Estimates for ideal, clean interfaces

At the ML-predicted r2SCAN+rVV10 level, cubic RbH (110) on top of orthorhombic Zn₂SnO₄ (010) [spinel (110)] shows a work of separation of 1.63 J m-2.

At the ML-predicted r2SCAN+rVV10 level, monoclinic TaS₃ (10-1) on top of rhombohedral perovskite CsGeI₃ (11-20) (remark: this method failed a lab check: work of separation) shows a work of separation of 0.18 J m-2.

According to ML-predicted r2SCAN+rVV10, Cmcm YSi(001) on Im-3m Ta(110) has a work of separation of 3.09 J m-2.

At the ML-predicted r2SCAN+rVV10 level, face-centered cubic Pb (111) on top of trigonal CaSb₂O₆ (10-11) (remark: this method failed a lab check: work of separation) shows a work of separation of 0.9 J m-2.

At the ML-predicted r2SCAN+rVV10 level, hexagonal AuSn (10-10) on top of cubic HfW₂ (100) shows a work of separation of 3.66 J m-2.

According to ML-predicted r2SCAN+rVV10, anti-ThCr2Si2-type La₂BiO₂ (103) on top of orthorhombic Cr₃C₂ (001) has a work of separation of 1.98 J m-2.

At the ML-predicted r2SCAN+rVV10 level, B35 CoSn (10-10) on top of tetragonal CdSiAs₂ (110) (remark: this method failed a lab check: work of separation) shows a work of separation of 1.98 J m-2.

At the ML-predicted r2SCAN+rVV10 level, tetragonal MnIr (112) on top of orthorhombic PtGe₂ (101) shows a work of separation of 3.18 J m-2.

According to ML-predicted r2SCAN+rVV10, tetragonal WSi₂ (110) on top of monoclinic Y₂S₃ (10-1) (remark: this method failed a lab check: work of separation) has a work of separation of 1.08 J m-2.

According to ML-predicted r2SCAN+rVV10, P6/mmm ThNi2(10-10) on Fm-3m K2S(110) (remark: this method failed a lab check: work of separation) has a work of separation of 1.14 J m-2.

At the ML-predicted r2SCAN+rVV10 level, B2 HoHg (110) on top of B3 AlSb (110) (remark: this method failed a lab check: work of separation) shows a work of separation of 1.63 J m-2.

According to ML-predicted r2SCAN+rVV10, tetragonal CuGaSe₂ (110) on top of antifluorite K₂Te (110) has a work of separation of 0.57 J m-2.

According to ML-predicted r2SCAN+rVV10, cubic NbO (100) on top of trigonal Te (10-10) (remark: this method failed a lab check: work of separation) has a work of separation of 2.88 J m-2.

At the ML-predicted r2SCAN+rVV10 level, Pm-3m TaIr3(100) on I4/mmm ZrAl3(001) shows a work of separation of 6.78 J m-2.

At the ML-predicted r2SCAN+rVV10 level, hexagonal Re (0001) on top of monoclinic MoO₂ (10-1) shows a work of separation of 3.34 J m-2.

According to ML-predicted r2SCAN+rVV10, hexagonal Co (10-10) on top of orthorhombic TiSi (210) has a work of separation of 3.73 J m-2.